Hf2GaSe3 (P-4m2), (001)-oriented surface; ML-RPBE; N adsorption energy (RPBE) 0.8 eV
non-crystalline Sb23Se40Te37; ML-r2SCAN+rVV10 (remark: a learned potential made the glass); elastic modulus 19 GPa
Tl2AgIn3F12 (R-3m), neutral Ag monovacancy, Ag-rich chemical potentials; ML-r²SCAN; defect formation enthalpy ΔH_f 1.1 eV
amorphous Si65Ti35 oxynitride with 58% N; ML-r²SCAN (remark: a learned potential made the glass); static dielectric constant ε_0 13
MgAlF5 (C2/c), (11-2)-oriented surface; ML-r²SCAN; ionization potential (IP) 9.4 eV
SiO2(001) (α-cristobalite type)–Re(0001) interface; ML-r2SCAN+rVV10 with HSE06 band edges; electron Schottky barrier 3.4 eV
MgTiAs2O8 (Cmm2); ML-PBEsol+U; static ε_r 32
HgCd3Te4 (P-4m2), H in an interstitial position, under the most favorable growth conditions for the defect; ML-r2SCAN+rVV10 with HSE06 band edges (remark: further charges may be stable); defect formation energy at mid-gap 1.6 eV
Sn3AlN3 (P63/m), (11-20)-oriented surface; ML-r²SCAN; surface formation energy 0.5 J/m^2
LaLu2Mn3TeO13 (Cmcm); ML-r2SCAN+U; hole mass 4 m0
Ru(0001) on ThO2(111) (fluorite structure); ML-r2SCAN+rVV10 with HSE06 band edges; electron Schottky barrier 2.5 eV
Mn9Fe (R-3m), (01-12)-oriented surface; ML-r2SCAN+D4; vacuum work function 4.0 eV